| crystal | space group | method | largest shear d [pC/N] |
|---|---|---|---|
| tetragonal manganese scandium selenide (MnSc2Se4) | I-42m, #121 | ML-r2SCAN+rVV10 and PBEsol+U | 6 |
| triclinic gallium silver mercury sulfide (Ga2AgHg2S5) | P1, #1 | ML-DFT-r2SCAN | 25 |
| ZnNiNb2O7 | C2 | ML-r2SCAN+U and HSE06 | 18 |
| monoclinic magnesium lanthanum niobium oxide (Mg2LaNbO6) | Pc, #7 | ML-DFT-r2SCAN | 9 |
| orthorhombic lanthanum silver aluminum sulfide (La2AgAlS5) | Cmc2_1, #36 | ML-DFT-r2SCAN | 16 |
| Nb2Ir2GaSb | I-42d | ML-r2SCAN+rVV10 and r2SCAN | 6 |
| Zr2Se3S3 | Pm | ML-r2SCAN+rVV10 and r2SCAN | 2.8 |
| β-NaFeO2-type magnesium tin nitride | - | ML-DFT-r2SCAN | 11 |
| triclinic MgZn8Cd3Hg8Se20 | P1, #1 | ML-r2SCAN+rVV10 and r2SCAN | 10 |
| tetragonal calcium magnesium zinc selenide (CaMg3Zn12Se16) | I-4m2, #119 | ML-r2SCAN+rVV10 and r2SCAN | 2.9 |
| tetragonal MgAl4P4Se | I-4, #82 | ML-DFT-r2SCAN | 1.5 |
| tetragonal barium zirconium manganese oxide (BaZrMnO4) | I4mm, #107 | ML-r2SCAN+U and HSE06 | 21 |
| orthorhombic rubidium ozonide (RbO3) | Imm2, #44 | ML-r2SCAN and HSE06 | 23 |
| orthorhombic copper manganese tin sulfide (Cu2MnSnS4) | Pmn2_1, #31 | ML-r2SCAN and PBEsol+U | 7 |
| orthorhombic Ba2SbInS5 | Cmc2_1, #36 | ML-r2SCAN+rVV10 and r2SCAN | 20 |
| cubic Se3H3LiMnO6 | P2_13, #198 | ML-r2SCAN+U+rVV10 and HSE06 | 7 |
| orthorhombic RbTmSiS4 | P2_12_12_1, #19 | ML-r2SCAN+rVV10 and r2SCAN | 2.5 |
| benitoite (BaTiSi3O9) | - | ML-DFT-r2SCAN | 1.0 |
| orthorhombic lithium copper manganese telluride (LiCuMn3Te4) | Pna2_1, #33 | ML-r2SCAN+rVV10 and r2SCAN | 5 |
| tetragonal Al4GeSiTe2 | I-4, #82 | ML-r2SCAN+rVV10 and r2SCAN | 4 |
| orthorhombic Ba2Ca6Sn4P11Au3 | Pmm2, #25 | ML-DFT-r2SCAN | 9 |
| Ga16CuAgSe7S11 | P1 | ML-r2SCAN+rVV10 and r2SCAN | 4 |
| orthorhombic Rb2LiPO4 | Cmc2_1, #36 | ML-DFT-r2SCAN | 3.1 |